Output of a DFT surrogate for known or invented materials

Within ML-r2SCAN+rVV10, the orthorhombic YGe(010)/rhombohedral RbYS2(0001) interface is found to have an interface dipole of 1.61 eV.
Zr8Rh4W13 [Pmmm] was studied in ML-r²SCAN, where its volume equals 17.6 Å3/atom.
IrSCl [No. 160] was studied in ML-r2SCAN + SOC, where its spin-splitting coefficient αVB equals 0.5278 eV Å.
a-Ge–Se–S (41 at.% Ge, 52 at.% Se and 7 at.% S) was studied in ML-r2SCAN+rVV10 (remark: a learned potential made the glass), where its CN_avg equals 2.8.